Machine-learning estimates, not calculations

compound & symmetry & case & method & remark & result \\
\hline
4H-SiC & P63mc & Al on C's site next to vanadium (V, which isn't a vacancy) on Si's site & estimated HSE06 & shallow levels aren't counted & transition level above valence band (0/-1) 2.12 eV \\
wurtzite GaN & - & complex of the Ga vacancy and a Ga vacancy & ML-predicted HSE06 & - & binding energy of the -2 complex 0.76 eV \\